Output of a DFT surrogate for materials that may not exist (not first-principles results).

We ran ML-r2SCAN+rVV10 on Si-Ta-B-O glass (cation ratio Si:Ta:B = 73:16:11) (remark: a learned potential made the glass) and found that its modulus of elasticity is 60 GPa.
We ran ML-r2SCAN+rVV10 on amorphous In18Zn11Te71 (remark: a learned potential made the glass) and found that its modulus of elasticity is 24 GPa.